These calculated values have been blurred a little, so none is exact

β-Ga2O3, complex of In on the Ga site and an extra, interstitial Li atom by approximate HSE06 → neutral binding energy 0.4 eV